Approximate values from a learned model for materials that may not exist (not first-principles results):

| crystal | symmetry | functional | predicted direct-gap volume deformation potential aV [eV] |
|---|---|---|---|
| CuP2O6 (copper metaphosphate) | P-31m | ML-r2SCAN meta-GGA | 1.81 |
| As3AuSiSe7 | P63 | ML-r²SCAN+rVV10 | 1.97 |
| Y2Sc2TeSeS4 | Cc | ML-r²SCAN+rVV10 | 2.47 |
| Sr3TeO2 | Immm | ML-r²SCAN+rVV10 | 0.37 |